compound; symmetry; theory; remark; result
PtSn7W8O32; C2; ML-r²SCAN+D4; -; estimated band-gap energy 1.4 eV
Ga0.5625Al0.4375N/Ga0.75In0.25N interface, pseudomorphic on ZnO(0001); -; ML-HSE06 with spin–orbit coupling; this method failed a lab check; conduction band offset E_c(In0.25Ga0.75N) − E_c(Al0.4375Ga0.5625N) -1.1 eV
Mg4ZrPd5; Cmmm; ML-r2SCAN; -; incompressibility 106 GPa
a-AlSbTeSe (atomic ratio Al:Sb:Te:Se = 12:31:30:27); -; ML-r²SCAN+D3; a learned potential made the glass; per-atom formation energy -0.2 eV/atom
amorphous Ti46Hf31Nb19Si4; -; ML-r2SCAN; "a learned potential made the glass; the modulus is about 15% above a fully relaxed glass's"; modulus of elasticity in tension 89 GPa
tetragonal Ga2La2Si; P4/mbm, no. 127; ML-r2SCAN; -; Drude plasma energy ħΩ_p 2.9 eV
monoclinic C9H14BrN; P2_1, no. 4; ML-r²SCAN+rVV10; -; ΔE_f -0.2 eV/atom
amorphous Al31Cr30Si29Zn10 oxide; -; ML-r²SCAN+rVV10; a learned potential made the glass; density ρ 3.3 g/cm^3
GdAsI; P-3m1; ML-rev-vdW-DF2; -; estimated band-gap energy 0.0 eV
Fm-3m Ag(110)/Cmcm BaPdS2(110); -; ML-r²SCAN+rVV10 with HSE06 band edges; this method failed a lab check; electron barrier height 0.0 eV
VSe2/PtSe2 monolayer contact; -; ML-r²SCAN+rVV10 with HSE06 band edges; this method failed a lab check; electron barrier height 1.0 eV
amorphous La40Zr33Nb14P13 oxide; -; ML-r²SCAN+rVV10; a learned potential made the glass; energy of formation ΔE_f -3.5 eV/atom